Predictions of a model fitted to DFT (not first-principles results):

ML-HSE06 with spin–orbit coupling run on interface of InxGa1−xAs (x = 0.125) with InxAl1−xP (x = 0.75), strained to InP (001) (remark: this method failed a lab check) finished: electron barrier from the first layer into the second = 0.52 eV
ML-HSE06 with spin–orbit coupling run on interface of GaAs with Si1−xGex (x = 0.96875), strained to GaAs (001) (remark: this method failed a lab check) finished: electron barrier from the first layer into the second = 0.00 eV